Estimated by a model fitted to DFT

ML-estimated r²SCAN+rVV10 gives Fd3̄m ZrMo₂(110) deposited on I4̄2d AgAlTe₂(110) (remark: this method failed a lab check: work of separation) a work of separation of 2.44 J/m².

ML-estimated r²SCAN+rVV10 predicts that a Ce(001) coating on wurtzite-type BeO(112̄0) (remark: this method failed a lab check: a work of adhesion's change between two substrates) has a work of separation of 1.27 J/m².

ML-estimated r²SCAN+rVV10 predicts that Fddd RuAl₂(001) deposited on P3̄m1 Sm₂O₂S(0001) has a work of separation of 1.35 J/m².

ML-estimated r²SCAN+rVV10 predicts that I4/mcm CoSn₂(100) deposited on P6₃/mmc LiO(0001) (remark: this method failed a lab check: work of separation) has a work of separation of 0.84 J/m².

ML-estimated r²SCAN+rVV10 predicts that I4/mmm Bi₂O₂Te(103) deposited on I4/mcm RbN₃(112) has a work of separation of 0.4 J/m².

ML-estimated r²SCAN+rVV10 gives P6₃/mmc Nb₂GaC(0001) deposited on P2₁/c LaVO₄(010) (remark: this method failed a lab check: work of separation) a work of separation of 2.07 J/m².

ML-estimated r²SCAN+rVV10 gives P4₂/mnm TiO₂(101) deposited on Ibam SiS₂(100) a work of separation of 0.22 J/m².

ML-estimated r²SCAN+rVV10 predicts that a CoAl(110) coating on rock salt-type TaC(110) (remark: this method has passed no lab check, and failed one on pairs that react) has a work of separation of 4.15 J/m².

ML-estimated r²SCAN+rVV10 gives Fm3̄m Al(100) deposited on P6₃/mmc Mg(101̄0) a work of separation of 1.58 J/m².

ML-estimated r²SCAN+rVV10 predicts that P-6m2 WC(10-10) on Pm-3m TmIn3(100) has a work of separation of 3.06 J/m².

ML-estimated r²SCAN+rVV10 gives Cmcm V₂B₃(010) deposited on Pnma SrZrO₃(010) (remark: this method failed a lab check: work of separation) a work of separation of 3.59 J/m².

ML-estimated r²SCAN+rVV10 predicts that a Sc(0001) coating on rock salt-type TiN(001) (remark: this method has passed no lab check, and failed one on pairs that react) has a work of separation of 2.58 J/m².

ML-estimated r²SCAN+rVV10 gives P2₁3 PdGa(110) deposited on Im3̄m Ir₃Ge₇(110) a work of separation of 2.45 J/m².

ML-estimated r²SCAN+rVV10 gives Fd-3m MgCu2(110) on P3121 GaPO4(10-12) (remark: this method failed a lab check: work of separation) a work of separation of 1.99 J/m².

ML-estimated r²SCAN+rVV10 predicts that Im-3m Li(110) on P2/c GdTaO4(001) (remark: this method failed a lab check: work of separation) has a work of separation of 1.47 J/m².

ML-estimated r²SCAN+rVV10 gives P6̄m2 MoP(101̄0) deposited on Fm3̄m Ir(111) a work of separation of 4.25 J/m².